Surrogate-model predictions

Formula  Space group  Case  Theory  Remark  Result
monoclinic ZrO2  -  Hf_Zr-O_Zr pair  surrogate HSE06  -  binding energy (positive if they attract) (Hf_Zr(0) + O_Zr(-4) → Hf_Zr–O_Zr(-4)) 0.22 eV
rock-salt MgO  -  nearest-neighbour configuration of substitutional N on the O site and a single Zr atom replacing Mg  ML-HSE06  shallow levels aren't counted  transition level for +2/+1 relative to the VBM 0.73 eV
zinc-blende GaSb  -  P at a site normally held by Ga directly beside substitutional S on the Sb site  ML-predicted HSE06  -  binding energy of the pair in charge state -1 0.94 eV
c-silicon  -  interstitial vanadium paired with S at a substitutional site  ML-estimated HSE06  shallow levels aren't counted  transition level above valence band (+1/0) 0.92 eV
Hf0.5Zr0.5O2 in hafnia's polar orthorhombic form, with Hf and Zr in alternate (001) planes  -  nearest-neighbour pair of the Si_Hf substitutional defect and Sr on the Zr sublattice  estimated HSE06  -  E_B (neutral) 1.6 eV
orthorhombic YF3  -  +2 state of Sn(i)  ML-r2SCAN  -  migration barrier 1.37 eV
α-Al2O3  -  N atom occupying an O site paired with an extra, interstitial Co atom  ML-HSE06  -  association energy for N_O(-1) + Co_i(0) → N_O–Co_i(-1) 0.41 eV
quartz-type GeO2  -  Fe substituting for Ge beside C at an O site  surrogate HSE06  -  binding energy (positive if they attract) (C_O(+2) + Fe_Ge(0) → C_O–Fe_Ge(+2)) 2.21 eV
sinoite (Si2N2O)  -  complex of Ta on the Si site and an O vacancy  ML-HSE06  shallow levels aren't counted  distance of the +3/+1 level below the conduction band 6.2 eV
β-Si3N4  -  vacancy on the Si sublattice adjacent to the Sn_Si substitutional defect  ML-predicted HSE06  -  binding energy with the Fermi level at the valence band's top 1.29 eV
α-SnO  -  single Na atom replacing Sn and a single Fe interstitial on neighbouring sites  ML-HSE06  -  neutral binding energy 1.36 eV
beta-Ga2O3  -  B_Ga-Cu_i pair  ML-predicted HSE06  -  association energy for B_Ga(0) + Cu_i(+2) → B_Ga–Cu_i(+2) 0.85 eV
wurtzite GaN  -  N interstitial and the Cd-on-Ga substitution on neighbouring sites  surrogate HSE06  shallow levels aren't counted  thermodynamic charge transition level (0/-1) from the valence band 2.66 eV
α-quartz SiO2  -  nearest-neighbor pair of S replacing an O atom and I substituting for O  estimated HSE06  -  binding energy when E_F lies at the conduction band's bottom 0.65 eV
monoclinic HfO2  -  Cu atom occupying a Hf site paired with interstitial Cu  estimated HSE06  shallow levels aren't counted  charge transition level (0/-1) below the conduction band minimum 3.03 eV
SiGe  F-43m  O_i carrying total charge -2, ordered zinc-blende  estimated r2SCAN  -  migration barrier 1.75 eV